Learned estimates of DFT results:

ML-r2SCAN meta-GGA run on TlYS3 (Pnma) finished: optical permittivity ε_opt = 7.50